Estimated by a model fitted to DFT

- TaGe2(0001)/Ba3P2O8(0001) interface: surrogate r²SCAN+rVV10 (remark: this method failed a lab check: work of separation) work of interfacial separation 0.68 J/m^2
- AlTaO4(010)/Li3Sb(100) interface: surrogate r²SCAN+rVV10 work of interfacial separation 1.69 J/m^2
- Cr2AlC(10-10)/Cr3C2(101) interface: surrogate r²SCAN+rVV10 work of interfacial separation 4.54 J/m^2
- C2/m Nb2Se(001) on R-3m NaRhO2(10-14): surrogate r²SCAN+rVV10 (remark: this method failed a lab check: work of separation) work of interfacial separation 1.39 J/m^2
- Fm-3m Co2FeAl(100) on Pnma ThS2(100): surrogate r²SCAN+rVV10 (remark: this method failed a lab check: work of separation) work of interfacial separation 2.47 J/m^2
- interface between Cu(111) and ScB2(10−11): surrogate r²SCAN+rVV10 (remark: this method has passed no lab check, and failed one on pairs that react) work of separation (WoS) 3.08 J/m^2
- Fm-3m ScAs(100) on P63/mmc Ta2AlC(0001): surrogate r²SCAN+rVV10 work of interfacial separation 3.23 J/m^2
- cubic ZrO2(111)/GaF3(11-20) interface: surrogate r²SCAN+rVV10 work of interfacial separation 1.24 J/m^2